Estimated by a model fitted to DFT

ML-r²SCAN+rVV10 predicts that a film of cubic CuI (100) on Cu$_2$ZnGeTe$_4$ (001) has a work of interfacial separation of 0.5 J/m².

ML-r²SCAN+rVV10 gives a film of RuSi (110) on Ca$_3$AsN (100) a work of interfacial separation of 2.2 J/m².